Machine-learning estimates, not calculations

ML-estimated r²SCAN+rVV10 run on Im-3m Fe(110) on I4/mmm Pt2Si(100) finished: work of separation = 4.48 J/m²
ML-estimated r²SCAN+rVV10 run on P63/mmc Zr2InN(0001) covered by P63/mmc La(0001) finished: work of separation = 2.48 J/m²
ML-estimated r²SCAN+rVV10 run on R-3c RhF3(01-12) covered by Fm-3m Rh(111) (remark: this method failed a lab check: work of separation) finished: work of separation = 1.53 J/m²
ML-estimated r²SCAN+rVV10 run on P4/mbm RbAlF4(100) covered by I4/mmm HfH2(112) (remark: this method failed a lab check: work of separation) finished: work of separation = 0.8 J/m²
ML-estimated r²SCAN+rVV10 run on F-43m AlAs(111)B covered by Pm-3m MgPd(111) (remark: this method failed a lab check: work of separation) finished: work of separation = 2.26 J/m²
ML-estimated r²SCAN+rVV10 run on C2/m Nb2Se(100) on Pnma Ca2Sn(100) (remark: this method failed a lab check: work of separation) finished: work of separation = 1.26 J/m²
ML-estimated r²SCAN+rVV10 run on F-43m HoNiSb(110) covered by Pm-3m MgPd(110) (remark: this method failed a lab check: work of separation) finished: work of separation = 2.21 J/m²
ML-estimated r²SCAN+rVV10 run on P213 PtAl(111) covered by P21/m TaSe3(10-1) finished: work of separation = 0.86 J/m²
ML-estimated r²SCAN+rVV10 run on Pm-3m NiAl(110) covered by Im-3m W(110) finished: work of separation = 4.57 J/m²
ML-estimated r²SCAN+rVV10 run on P63/mmc La(0001) covered by Im-3m Nb(100) finished: work of separation = 2.73 J/m²
ML-estimated r²SCAN+rVV10 run on Ir(001) on WSi2(101) (molybdenum disilicide structure) (remark: this method has passed no lab check, and failed one on pairs that react) finished: work of separation = 5.07 J/m²
ML-estimated r²SCAN+rVV10 run on R-3m BaSiF6(11-20) covered by P-3m1 SrMg2Bi2(10-11) finished: work of separation = 0.39 J/m²
ML-estimated r²SCAN+rVV10 run on I4/m Nb5Te4(110) covered by P63/mmc Mg(10-11) finished: work of separation = 0.93 J/m²
ML-estimated r²SCAN+rVV10 run on I41md NbP(001) on R-3m LaCuO2(11-20) (remark: this method failed a lab check: work of separation) finished: work of separation = 2.36 J/m²
ML-estimated r²SCAN+rVV10 run on Li(110) on top of LiYF4(112) (scheelite type) (remark: this method failed a lab check: a work of adhesion's change between two substrates) finished: work of separation = 0.77 J/m²
ML-estimated r²SCAN+rVV10 run on P63/mmc PtSb(10-11) on I41/amd MoB(001) finished: work of separation = 2.67 J/m²
ML-estimated r²SCAN+rVV10 run on P21/m V2O5(001) covered by F-43m SiC(111)A finished: work of separation = 2.13 J/m²
ML-estimated r²SCAN+rVV10 run on P63/mmc Mg(0001) on Cmcm CsCuO(110) (remark: this method failed a lab check: work of separation) finished: work of separation = 0.23 J/m²
ML-estimated r²SCAN+rVV10 run on I4/mcm KInTe2(110) on Fm-3m CaSe(100) finished: work of separation = 0.34 J/m²
ML-estimated r²SCAN+rVV10 run on Pbcn W2C(111) covered by P21/m MoTe2(001) finished: work of separation = 1.66 J/m²
ML-estimated r²SCAN+rVV10 run on I-42d CdGeAs2(110) covered by I41/amd Sn(100) (remark: this method failed a lab check: work of separation) finished: work of separation = 0.79 J/m²
ML-estimated r²SCAN+rVV10 run on Fm-3m NaBr(100) covered by R-3m Ba3V2O8(0001) finished: work of separation = 0.32 J/m²
ML-estimated r²SCAN+rVV10 run on P63/m Ti3Se4(10-10) covered by C2/m Pt3Si(110) finished: work of separation = 2.01 J/m²
ML-estimated r²SCAN+rVV10 run on Fm-3m NaF(100) covered by P-6m2 ZrTe(11-20) (remark: this method failed a lab check: work of separation) finished: work of separation = 0.37 J/m²